{"compound": "HfN2O7", "space_group": "C2/c", "method": "ML-r2SCAN", "r2SCAN-calculated ε_inf": 2.90}
{"compound": "CuV6O15", "space_group": "P1", "method": "ML-r²SCAN+U", "CBM effective mass [m_e]": 5.8}
{"compound": "TlYGeSe3", "space_group": "P2_1/m", "method": "ML-r²SCAN+rVV10", "CBM effective mass [m_e]": 0.41}
{"compound": "V6CoCr5O24", "space_group": "I-4m2", "method": "ML-r²SCAN+U", "estimated band gap E_g [eV]": 0.98}
{"compound": "YIr/GaN (10-10) metal-semiconductor junction", "method": "ML-r2SCAN", "γ_int [J/m²]": 0.23}
{"compound": "Cu2IrO5", "space_group": "Cmmm", "system": "(311) face", "method": "ML-r2SCAN", "adsorption energy E_ads of N at the r2SCAN level [eV]": 1.47}
{"compound": "SrSn2Sb2", "space_group": "P6_3/mmc", "method": "ML-r²SCAN+rVV10", "estimated band gap E_g [eV]": 0.00}
{"compound": "Bi3Se4 (0001) on BaMoO3 (111)", "method": "ML-r²SCAN+rVV10", "remark": "this method failed a lab check", "work of separation W_sep [J/m²]": 2.14}
{"compound": "Ag (111) coating on YOF (0001) (rhombohedral oxyfluoride structure)", "method": "ML-r²SCAN+rVV10 with HSE06 band edges", "Schottky barrier height for electrons [eV]": 3.15}
{"compound": "ZnMo2O5", "space_group": "P21/c", "system": "(100) surface", "method": "ML-r2SCAN", "surface formation energy [J/m²]": 1.02}
{"compound": "Li6MgHf2Zr2N8", "space_group": "R-3m", "method": "ML-r²SCANh", "heat of formation [eV/atom]": -1.43}
{"compound": "amorphous Si18Se67Te15", "method": "an ML model of a learned potential", "density [g cm⁻³]": 3.86}
{"compound": "amorphous SiSbSe (atomic ratio Si:Sb:Se = 23:4:73)", "method": "ML-HSE06", "remark": "a learned potential made the glass", "estimated E_gap (excl. tail states) [eV]": 2.58}
{"compound": "In0.4375Al0.5625As/Cd0.8125Mg0.1875S0.875Te0.125 heterojunction grown on Al0.125Ga0.875Sb(110)", "method": "ML-HSE06+SOC", "remark": "this method failed a lab check", "barrier height for holes going from In0.4375Al0.5625As to Cd0.8125Mg0.1875S0.875Te0.125 [eV]": 0.85}
{"compound": "Rb2CeP2S7", "space_group": "C2", "method": "ML-r²SCAN+rVV10", "CBM effective mass [m_e]": 30}
{"compound": "Te (10-10)/Si (111) heterointerface", "method": "ML-r²SCAN+rVV10 with HSE06 band edges", "barrier height for holes going from Te to Si [eV]": 0.47}
{"compound": "P6/mmm MgB2(10-11) on R-3m KLaS2(10-14)", "method": "ML-r²SCAN+rVV10 with HSE06 band edges", "remark": "this method failed a lab check", "Schottky barrier height for electrons [eV]": 0.62}
{"compound": "NaBeVO4", "space_group": "I-4", "method": "ML-DD-r²SCANH", "estimated band gap E_g [eV]": 7.18}
{"compound": "Fe (110) coating on Li-ended LiAlO2 (101) (γ-LiAlO2 structure)", "method": "ML-r²SCAN+rVV10", "remark": "this method failed a lab check", "work of separation W_sep [J/m²]": 0.97}
{"compound": "Cu (111) coating on PbF2 (111) (fluorite structure)", "method": "ML-r²SCAN+rVV10 with HSE06 band edges", "Schottky barrier height for electrons [eV]": 2.34}
{"compound": "W5SiSc2", "space_group": "I4/mcm", "system": "(001) face", "method": "ML-r2SCAN", "vacuum work function [eV]": 3.93}
{"compound": "In0.6875Al0.3125P/Ge heterojunction grown on InAs(001)", "method": "ML-HSE06+SOC", "remark": "this method failed a lab check", "barrier height for holes going from In0.6875Al0.3125P to Ge [eV]": -1.01}
{"compound": "P6/mmm TaB2(0001) on Fm-3m PbSe(110)", "method": "ML-r²SCAN+rVV10 with HSE06 band edges", "remark": "this method failed a lab check", "Schottky barrier height for electrons [eV]": -0.28}
{"compound": "HfGe2 (021)/MgO (100) Schottky contact", "method": "ML-r²SCAN+rVV10 with HSE06 band edges", "remark": "this method failed a lab check", "Schottky barrier height for electrons [eV]": 3.61}
{"compound": "Cs3CrO4", "space_group": "P-42m", "system": "(001) face", "method": "ML-r2SCAN", "IP [eV]": 1.43}
{"compound": "Cs4K2B2TeS5", "space_group": "P4/mmm", "method": "ML-r²SCAN+rVV10", "CBM effective mass [m_e]": 1.16}
{"compound": "TmCuSb2Pd", "space_group": "Amm2", "system": "(011) face", "method": "ML-r2SCAN", "r²SCAN adsorption energy of H2O [eV]": -0.92}
{"compound": "SrGa2Te2S2", "space_group": "Cccm", "method": "ML-r²SCAN+rVV10", "remark": "without LO-TO splitting", "ω_max(Γ) [cm⁻¹]": 359}
{"compound": "La2TaNbCrMoRu4", "space_group": "Pmm2", "method": "ML-r2SCAN", "shear modulus [GPa]": 50}
{"compound": "CsBiSeS", "space_group": "Pm", "method": "ML-r²SCAN+rVV10", "CBM effective mass [m_e]": 0.32}
{"compound": "Zn0.375Cd0.625Se/Hg0.25Mg0.75S0.9375Te0.0625 heterojunction grown on InP(001)", "method": "ML-HSE06+SOC", "remark": "this method failed a lab check", "barrier height for holes going from Zn0.375Cd0.625Se to Hg0.25Mg0.75S0.9375Te0.0625 [eV]": 0.49}
{"compound": "Na2PuO4", "space_group": "Pbam", "method": "ML-r2SCAN", "remark": "without LO-TO splitting", "ω_max(Γ) [cm⁻¹]": 683}